At the ML-r2SCAN with HSE06 band edges level, a missing Be atom in ZnBeSe2 (space group P-4m2) (at the chemical potential limit most favorable to the defect) (remark: further charges may be stable) shows a formation energy with Fermi level in mid gap of 0.2 eV.